Surrogate-model predictions

ML-r2SCAN+rVV10 gives a CaHCl(001)/GaP(110) junction a W_sep of 0.27 J/m^2. ML-r2SCAN+rVV10 predicts that an Ir2Si(001)/V2AlC(10-10) junction has a W_sep of 2.87 J/m^2. ML-r2SCAN+rVV10 gives an A15 W(100)/Nb3Se4(11-20) junction a W_sep of 2.25 J/m^2. ML-r2SCAN+rVV10 predicts that a Cu2ZnGeSe4(001)/La4Ti3O12(10-14) junction has a W_sep of 0.82 J/m^2. ML-r2SCAN+rVV10 gives Ru(0001) on MoSi2(001) (molybdenum disilicide structure) (remark: this method has passed no lab check, and failed one on pairs that react) a W_sep of 4.68 J/m^2. ML-r2SCAN+rVV10 predicts that Pnma FeB(210) on Pm-3m CoGa(110) has a W_sep of 3.3 J/m^2. ML-r2SCAN+rVV10 predicts that I23 Bi12SiO20(110) on Pca21 ZrO2(110) has a W_sep of 1.72 J/m^2. ML-r2SCAN+rVV10 predicts that a Ni3Sn4(100)/NbTe2(20-1) junction has a W_sep of 1.43 J/m^2. ML-r2SCAN+rVV10 gives a Co2FeGa(100)/PbZrO3(001) junction (remark: this method failed a lab check: work of separation) a W_sep of 2.28 J/m^2. ML-r2SCAN+rVV10 gives a MoGe2(001)/TaP(101) junction a W_sep of 3.01 J/m^2. ML-r2SCAN+rVV10 gives a Co2MnSi(111)/SrMg(111) junction a W_sep of 2.73 J/m^2. ML-r2SCAN+rVV10 predicts that the KBr(110) (rock salt type)/Au(111) interface (remark: this method failed a lab check: a work of adhesion's change between two substrates) has a W_sep of 0.48 J/m^2. ML-r2SCAN+rVV10 gives a VN(100)/Nb3Pt(110) junction a W_sep of 3.81 J/m^2. ML-r2SCAN+rVV10 predicts that a Ta2N(0001)/NiSb(0001) junction has a W_sep of 4.45 J/m^2. ML-r2SCAN+rVV10 predicts that P63/mcm Sc5Si3(0001) on P-3m1 AgScSe2(0001) (remark: this method failed a lab check: work of separation) has a W_sep of 2.55 J/m^2. ML-r2SCAN+rVV10 gives a V3Ge(100)/OsSi(100) junction (remark: this method failed a lab check: work of separation) a W_sep of 5.23 J/m^2. ML-r2SCAN+rVV10 predicts that an YRh2(111)/TmOI(001) junction (remark: this method failed a lab check: work of separation) has a W_sep of 1.05 J/m^2. ML-r2SCAN+rVV10 predicts that the Ti-terminated Ti2SC(0001) (211 MAX type)/CuPd(110) interface (remark: this method has passed no lab check, and failed one on pairs that react) has a W_sep of 4.65 J/m^2. ML-r2SCAN+rVV10 gives a WC(10-11)/BiOBr(001) junction (remark: this method failed a lab check: work of separation) a W_sep of 0.91 J/m^2. ML-r2SCAN+rVV10 predicts that a VTc(110)/PdTe2(0001) junction has a W_sep of 2.44 J/m^2. ML-r2SCAN+rVV10 predicts that I4/mmm Pt2Si(101) on Cmcm BaZnOS(011) (remark: this method failed a lab check: work of separation) has a W_sep of 1.18 J/m^2. ML-r2SCAN+rVV10 predicts that a WSi2(001)/Au(100) junction has a W_sep of 2.9 J/m^2. ML-r2SCAN+rVV10 predicts that P63/mmc Tm(0001) on I4/mmm NbGa3(101) has a W_sep of 3.17 J/m^2. ML-r2SCAN+rVV10 predicts that Fd-3m SrPd2(100) on Fm-3m Rh2P(100) has a W_sep of 2.94 J/m^2. ML-r2SCAN+rVV10 gives an As(0001)/Hf2Te(001) junction a W_sep of 0.74 J/m^2. ML-r2SCAN+rVV10 gives a Ru2B3(10-12)/Mo2GaC(10-10) junction a W_sep of 4.28 J/m^2. ML-r2SCAN+rVV10 gives Fd-3m HfMo2(110) on P63/mmc Zn(0001) a W_sep of 3.32 J/m^2. ML-r2SCAN+rVV10 predicts that an orthorhombic perovskite BaTiO3(010)/Sc2Te3(001) junction has a W_sep of 1.23 J/m^2. ML-r2SCAN+rVV10 gives P4/mbm Hf3Si2(110) on Ibam V6Si5(010) a W_sep of 4.44 J/m^2. ML-r2SCAN+rVV10 predicts that a KPrO2(10-14)/SrN2O6(110) junction has a W_sep of 0.68 J/m^2. ML-r2SCAN+rVV10 gives a RuB2(001)/Ti2O(01-11) junction a W_sep of 4.22 J/m^2. ML-r2SCAN+rVV10 gives Im-3m Nb(110) on P6/mmm MgB2(0001) a W_sep of 6.97 J/m^2.